ML estimates for materials that may not exist (not calculations)

| crystal | symmetry | system | theory | remark | result |
|---|---|---|---|---|---|
| GaAs0.25P0.75/In0.125Al0.1875Ga0.6875As interface, strained to AlAs0.9375P0.0625 (001) | - | - | ML-HSE06+SOC | this method failed a lab check | hole barrier from the first layer into the second -0.2 eV |
| interface between HfNi2Ga and CdS(10-10) | - | - | ML-r2SCAN with HSE06 band edges | this method failed a lab check | electron barrier 0.1 eV |
| Al2Cu2Sc2La | R-3m, #166 | - | ML-r2SCAN | - | plasma frequency 2.8 eV |
| InTePSe5 | C2/m, #12 | - | ML-r2SCAN+rVV10 | - | formation energy -0.2 eV per atom |
| BiRu/a-SiO2 gate stack | - | - | ML-r2SCAN | a learned potential made the glass | unrelaxed work of separation 0.0 J/m² |
| monolayer h-BN on Sb(01-12) | - | - | ML-r2SCAN+rVV10 | - | unrelaxed work of separation 0.3 J/m² |
| Ge39Sb26Te35 glass (at.%) | - | - | ML-r2SCAN+rVV10 | a learned potential made the glass | formation energy 0.1 eV/atom |
| bilayer TiVAs4 | - | - | ML-r2SCAN+rVV10 | this method failed a lab check | work of separation 0.44 J/m² |
| BiYS3 | Pnma, #62 | - | ML-r2SCAN | - | estimated band gap 2.1 eV |
| RhVTlTmO6 | P-421m, #113 | - | ML-r2SCAN | - | static dielectric constant 34 |
| (0 2 1)-oriented Ir2V2La4BaO6 surface | Cmm2, #35 | - | ML-PBEsol | - | work function 2.3 eV |
| CrPSeS6 | P1, #1 | - | ML-r2SCAN+rVV10 | - | hole mass 2.8 m_e |
| Tb3Cu3Ag6Pt3S16 | Imma | - | ML-HSE06 | 4f levels left out | estimated band gap 0.1 eV |
| Al2O3–Sc2O3–MgO glass (47.3 mol% Al2O3, 31.2 mol% Sc2O3, 21.4 mol% MgO) | - | - | an ML model of a learned potential | - | density 3.3 g/cm³ |
| PbV3Ti2N3O21 | P-1, #2 | - | ML-HSE06 | - | electronic permittivity 3.7 |
| Ti2Tl2O7 | P21, #4 | - | ML-HSE06 | - | estimated band gap 2.4 eV |
| Rb3TeF8 | I-42m, #121 | - | ML-r2SCAN | - | mean electron effective mass 9 electron masses |
| (0 1 0)-oriented InNaS2 surface | Pna21, #33 | - | ML-r2SCAN+rVV10 | - | ionization potential 6.1 eV |
| AuCoCa2O6 | P-1, #2 | - | ML-r2SCAN+U | - | estimated band gap 0.9 eV |
| VNi3Pt4 | I4/mmm | - | ML-r2SCAN | - | formation energy -0.3 eV per atom |
| Na4Ir3O8 | P4132 | - | ML-r2SCAN | without LO-TO splitting | highest zone-center phonon frequency 646 cm⁻¹ |
| (0 1 0)-oriented InP2O2N3 surface | Cm, #8 | - | ML-r2SCAN | - | ionization potential 6.0 eV |
| (10-12)-oriented Pd3Ti2Si surface | P63/mmc, #194 | - | an ML model of the study of adsorption in HSE06 (starting from r2SCAN's structures) | - | adsorption energy of H2O by HSE06 -0.9 eV |
| CuNaSe | P21, #4 | - | ML-HSE06+D3 | - | estimated band gap 1.8 eV |
| Sn14Sr9Ba15As34 | P4/nmm, #129 | - | ML-HSE06 | - | estimated band gap 0.0 eV |
| Zr3MnO7 | Pmn21, #31 | - | ML-r2SCAN | - | hole mass 15 m_e |
| Fm-3m Rb2TeCl6(110)/Ia-3 La2O3(110) junction | - | - | ML-r2SCAN+rVV10 | this method failed a lab check | work of separation 0.4 J/m² |
| (0001)-oriented Ru2Al3Ge surface | P-62m, #189 | - | ML-r2SCAN | - | adsorption energy of O by r2SCAN -1.1 eV |
| ordered In0.5Al0.5P | P-4m2, #115 | In-site Ge (GeIn), in the growth regime where the defect forms most readily | ML-r2SCAN with HSE06 band edges | further charges may be stable | formation energy with Fermi level in mid gap 0.3 eV |
| MgLi2Si | P63/mmc, #194 | - | ML-r2SCAN | - | plasma frequency 1.4 eV |
| Ga4Na2Sb9As | P-1, #2 | - | ML-r2SCAN+rVV10 | - | formation energy -0.2 eV per atom |
| (1 1 1)-oriented MoNpK2O6 surface | Fm-3m, #225 | - | ML-r2SCAN | - | work function 3.1 eV |